Estimates from a network trained on simulations

When TlRu on amorphous SiO2 is calculated with ML-r²SCAN (remark: a learned potential made the glass), the unrelaxed work of separation is 0.10 J/m².

We ran ML-r²SCAN+rVV10 on GdScO2 (R-3m) and found that its bulk modulus is 119 GPa.